Ni2CuB (space group Cmcm); ML-r2SCAN meta-GGA; resistivity at 300 K: 8.9 μΩ cm
Mg2B2O5 (space group Pna21); ML-r2SCAN meta-GGA; electronic permittivity by r2SCAN: 2.68
ZnTiO3 (space group R-3), Al_Ti; ML-r2SCAN with HSE06 band edges (remark: further charges may be stable); transition level above valence band (+1/0): 0.71 eV
Ti5Si3(10-11)/TbN(100) interface; ML-r2SCAN+rVV10 (remark: this method failed a lab check); work of separation: 2.20 J/m²
Ta5W2C5 (space group I4/mmm), (001) surface; ML-r2SCAN meta-GGA; surface energy: 1.73 J/m²
Ag6AlO8 (space group Fm-3m); ML-r2SCAN+U+rVV10; estimated band gap: 0.00 eV
MgRhBi (space group Cmcm), (001) face; ML-r2SCAN meta-GGA; surface energy: 0.72 J/m²
YB2(10-11)/AlF3(0001) interface; ML-r2SCAN+rVV10 (remark: this method failed a lab check); work of separation: 1.36 J/m²
β-(AlxGa1−x)2O3 (x = 0.375)/β-AlInxGa1−xO3 (x = 0.5), pseudomorphic on β-Al0.5Ga1.5O3(−201); an ML model of a dielectric-dependent hybrid with spin–orbit coupling (remark: this method failed a lab check); electron barrier from the first layer into the second: -0.37 eV
Y2HfZr3Co3 (space group I-42m); ML-r2SCAN meta-GGA; estimated band gap: 0.00 eV
V6PtAu (space group Pm-3), interchange of one Au atom and one Pt atom, charge: 0; ML-r2SCAN meta-GGA; energy to exchange two nearby atoms: 0.17 eV
LaBe3As3 (space group Pnma); ML-r2SCAN meta-GGA; estimated band gap: 0.21 eV